Estimated by a model fitted to DFT

compound; theory; remark; work of separation W_sep [J/m^2]
CoSi₂ (111) on a CuMnAs (100) substrate; surrogate r2SCAN+rVV10; -; 2.85
Ir₂Si (010) on a TiSi₂ (010) [Cmcm] substrate; surrogate r2SCAN+rVV10; -; 4.49
Fe₄N (110) on a BiO₂ (100) substrate; surrogate r2SCAN+rVV10; this method failed a lab check: work of separation; 2.77
ScS (100) on a Zr₃GeO₈ (001) substrate; surrogate r2SCAN+rVV10; this method failed a lab check: work of separation; 1.84
NbSi₂ (0001) on an Y₂C (0001) substrate; surrogate r2SCAN+rVV10; -; 2.89
NbO (100) on a FeAl₆ (100) substrate; surrogate r2SCAN+rVV10; -; 2.93
Pnma Cr3C2(100) on Pm-3m ScRh3(110); surrogate r2SCAN+rVV10; -; 4.95
CuPd(110) on Al2SiO5(001) (andalusite structure); surrogate r2SCAN+rVV10; this method failed a lab check: a work of adhesion's change between two substrates; 0.91
hexagonal YSi₂ (101̄0) on a FePt (100) substrate; surrogate r2SCAN+rVV10; -; 4.1
Pnma IrSi(101) on Fm-3m Cs2GeF6(111); surrogate r2SCAN+rVV10; this method failed a lab check: work of separation; 0.29
Sr₂Ru₃O₁₀ (101̄) on a CaF₂ (110) substrate; surrogate r2SCAN+rVV10; this method failed a lab check: work of separation; 1
AgScO₂ (011̄2) on a NaHoS₂ (101̄1) substrate; surrogate r2SCAN+rVV10; -; 0.98
Sn(100) on TiAl-ended Ti3AlC(001) (antiperovskite structure); surrogate r2SCAN+rVV10; this method has passed no lab check, and failed one on pairs that react; 2.12
ScN (100) on a BeO (101̄0) substrate; surrogate r2SCAN+rVV10; -; 0.84
Ti₂O₃ (011̄2) on an Au (100) substrate; surrogate r2SCAN+rVV10; -; 1.73
PtP₂ (100) on a cubic PbTiO₃ (110) substrate; surrogate r2SCAN+rVV10; -; 1.39
Cu (100) on a TlBiTe₂ (101̄4) substrate; surrogate r2SCAN+rVV10; this method failed a lab check: work of separation; 1.47
CaI₂ (0001) on an YOF (0001) substrate; surrogate r2SCAN+rVV10; -; 0.2
LaNi₂ (100) on a PbTe (100) substrate; surrogate r2SCAN+rVV10; this method failed a lab check: work of separation; 1.52
WN (101̄0) on a NbAu₂ (101̄0) substrate; surrogate r2SCAN+rVV10; -; 3.63
RbSmS₂ (0001) on a Na₃As (0001) substrate; surrogate r2SCAN+rVV10; -; 0.6
Pa (110) on a CuBr (110) substrate; surrogate r2SCAN+rVV10; this method failed a lab check: work of separation; 2.13
C2/c LiTa3O8(110) on R-3m BaTiF6(01-12); surrogate r2SCAN+rVV10; -; 0.83
Rh (110) on a trigonal Si₃N₄ (101̄0) substrate; surrogate r2SCAN+rVV10; this method failed a lab check: work of separation; 2.83